a-La0.6Al0.4O0.91N0.39/Si interface
functional: ML-r²SCAN with hybrid band edges
remark: a learned potential made the glass; this method failed a lab check
ΔEc (La0.6Al0.4O0.91N0.39 relative to Si): 1.24 eV

orthorhombic ZrSi2 (001) on top of tetragonal MgH2 (110)
functional: ML-r²SCAN+rVV10 with HSE06 band edges
remark: this method failed a lab check
n-SBH: 1.54 eV

NbIr3 on β-Ga2O3(100)
functional: ML-r2SCAN
interfacial energy γ: 2.10 J/m^2

Pnma BaCl2(001) on F-43m InP(110)
functional: ML-r²SCAN+rVV10 with HSE06 band edges
ΔEv (BaCl2 relative to InP): -2.66 eV

KNaY2F8(110) surface in P21/m, monoclinic
functional: ML-r2SCAN
γ_surf: 0.47 J/m^2

orthorhombic Ca2Si (001) covered by rhombohedral As (0001)
functional: ML-r²SCAN+rVV10
remark: this method failed a lab check
ideal work of separation: 1.03 J/m^2

Zn3Fe2GeS8 in Pc, monoclinic, neutral Zn vacancy (V_{Zn}), Zn-rich regime
functional: ML-r2SCAN
E_f: 3.32 eV

rhombohedral Ba3As2O8 (0001) covered by tetragonal InGaSb2 (100) [zincblende (110)]
functional: ML-r²SCAN+rVV10
remark: this method failed a lab check
ideal work of separation: 0.22 J/m^2

indium niobate in I41/a, tetragonal, neutral O vacancy (V_{O}), O-rich regime
functional: ML-r2SCAN
E_f: 4.76 eV

Y4Ta2Ni8AgRu(112) surface in P-4m2, tetragonal
functional: ML-RPBE
DFT-RPBE OH adsorption energy: -1.66 eV

La4Yb4Al3CO4 in P4/mmm, tetragonal
functional: ML-r2SCAN
plasma energy ħω_p: 1.93 eV

rock salt-structured LiF (110) with a Sn (100) overlayer
functional: ML-r²SCAN+rVV10 with HSE06 band edges
n-SBH: 6.11 eV

GdYO3 in Cm
functional: ML-r²SCAN and HSE06
ε∞: 3.67

β-(AlxIn1−x)2O3 (x = 0.75)/β-(AlxGa1−x)2O3 (x = 0.625) heterojunction (substrate: β-Al0.25Ga1.75O3(001))
functional: an ML model of a dielectric-dependent hybrid + spin-orbit coupling
remark: this method failed a lab check
ΔEv (β-Al1.5In0.5O3 relative to β-Al1.25Ga0.75O3): -0.02 eV

PbIn2S4(011) surface in Cccm, orthorhombic
functional: ML-r²SCAN+rVV10
γ_surf: 0.40 J/m^2

ML WS2 in contact with Ru (11-20)
functional: ML-r²SCAN+rVV10
unrelaxed W_sep: 1.78 J/m^2